Mg4Fe9AgPd6Pt6 [R-3m] by ML-r2SCAN meta-GGA → σ_abs/V for a small spherical nanoparticle in water at λ = 400–700 nm 16.1 μm²/μm³